Approximate values from a learned model for known or invented materials (not first-principles results)

Q: What does ML-r2SCAN+rVV10 give for melt-quenched amorphous Mg$_{0.42}$Si$_{0.42}$Al$_{0.16}$O$_{1.5}$ (remark: a learned potential made the glass)?
A: The ΔE$_{f}$ is -3.03 eV per atom.

Q: What does ML-r2SCAN+rVV10 give for amorphous Si76Ge24 oxynitride with 48% N (remark: a learned potential made the glass)?
A: The ΔE$_{f}$ is -1.71 eV per atom.

Q: What does ML-r²SCAN give for a-Y$_{0.65}$Ti$_{0.18}$Sr$_{0.17}$ (remark: a learned potential made the glass)?
A: The ΔE$_{f}$ is 0.19 eV per atom.

Task: estimate the ML-r2SCAN+rVV10 result for amorphous Ge16In6Se78 (remark: a learned potential made the glass).
Answer: ΔE$_{f}$ -0.14 eV per atom

Q: What does ML-r2SCAN+rVV10 give for melt-quenched amorphous Al$_{0.89}$Sr$_{0.11}$O$_{1.45}$ (remark: a learned potential made the glass)?
A: The ΔE$_{f}$ is -3.24 eV per atom.

Q: What does ML-r2SCAN+rVV10 give for melt-quenched amorphous silicon gallium oxynitride (Si$_{0.96}$Ga$_{0.04}$O$_{0.344}$N$_{1.09}$) (remark: a learned potential made the glass)?
A: The ΔE$_{f}$ is -1.42 eV per atom.

Q: What does ML-r2SCAN+rVV10 give for amorphous Si48Ti31Ge13Ta8 oxide (remark: a learned potential made the glass)?
A: The ΔE$_{f}$ is -2.89 eV per atom.

Q: What does ML-r2SCAN+rVV10 give for amorphous Zr51Si42B7 oxide (remark: a learned potential made the glass)?
A: The ΔE$_{f}$ is -3.26 eV per atom.

Task: estimate the ML-r2SCAN+rVV10 result for amorphous Hf89Y11 oxynitride with 24% N (remark: a learned potential made the glass).
Answer: ΔE$_{f}$ -3.24 eV per atom

Q: What does ML-r2SCAN+rVV10 give for melt-quenched amorphous Se$_{0.45}$Sb$_{0.35}$S$_{0.2}$ (remark: a learned potential made the glass)?
A: The ΔE$_{f}$ is -0.15 eV per atom.

Task: estimate the ML-r2SCAN+rVV10 result for amorphous Ge25Se47S12Te16 (remark: a learned potential made the glass).
Answer: ΔE$_{f}$ -0.14 eV per atom

Q: What does ML-r2SCAN+rVV10 give for melt-quenched amorphous Al$_{0.34}$Y$_{0.26}$Mg$_{0.23}$Hf$_{0.17}$O$_{1.47}$ (remark: a learned potential made the glass)?
A: The ΔE$_{f}$ is -3.44 eV per atom.

Q: What does ML-r2SCAN+rVV10 give for amorphous Zr71Al29 oxide (remark: a learned potential made the glass)?
A: The ΔE$_{f}$ is -3.55 eV per atom.

Task: estimate the ML-r2SCAN+rVV10 result for melt-quenched amorphous silicon-hydrogen (94 at.% Si and 6 at.% H, 2.258 g/cc) (remark: a learned potential made the glass).
Answer: ΔE$_{f}$ 0.27 eV per atom

Q: What does ML-r2SCAN+rVV10 give for amorphous S50Ti37Cr13 oxide (remark: a learned potential made the glass)?
A: The ΔE$_{f}$ is -2.37 eV per atom.

Task: estimate the ML-r2SCAN+rVV10 result for melt-quenched amorphous Te$_{0.88}$Zr$_{0.12}$ (remark: a learned potential made the glass).
Answer: ΔE$_{f}$ -0.09 eV per atom

Q: What does ML-r2SCAN+rVV10 give for melt-quenched amorphous Sb$_{0.33}$Se$_{0.3}$Te$_{0.26}$As$_{0.11}$ (remark: a learned potential made the glass)?
A: The ΔE$_{f}$ is -0.06 eV per atom.

Q: What does ML-r2SCAN+rVV10 give for melt-quenched amorphous Ta$_{0.59}$Mg$_{0.34}$Al$_{0.07}$O$_{1.92}$ (remark: a learned potential made the glass)?
A: The ΔE$_{f}$ is -3.05 eV per atom.

Q: What does ML-r2SCAN+rVV10 give for melt-quenched amorphous La$_{0.43}$Sr$_{0.39}$Zr$_{0.18}$O$_{1.4}$ (remark: a learned potential made the glass)?
A: The ΔE$_{f}$ is -3.46 eV per atom.

Task: estimate the ML-r2SCAN+rVV10 result for melt-quenched amorphous Hf$_{0.58}$N$_{0.23}$H$_{0.19}$ (2.081 g/cc) (remark: a learned potential made the glass).
Answer: ΔE$_{f}$ -0.97 eV per atom

Task: estimate the ML-r2SCAN+rVV10 result for melt-quenched amorphous Se$_{0.69}$Ge$_{0.31}$ (remark: a learned potential made the glass).
Answer: ΔE$_{f}$ -0.18 eV per atom

Task: estimate the ML-r2SCAN+rVV10 result for amorphous La59Ca29Al12 oxide (remark: a learned potential made the glass).
Answer: ΔE$_{f}$ -3.46 eV per atom

Q: What does ML-r2SCAN+rVV10 give for amorphous Ti43Al33Si13Hf11 oxide (remark: a learned potential made the glass)?
A: The ΔE$_{f}$ is -3.27 eV per atom.

Q: What does ML-r2SCAN+rVV10 give for melt-quenched amorphous boron-carbon-nitrogen-hydrogen (48 at.% B, 7 at.% C, 40 at.% N and 5 at.% H, 2.771 g/cc) (remark: a learned potential made the glass)?
A: The ΔE$_{f}$ is -0.68 eV per atom.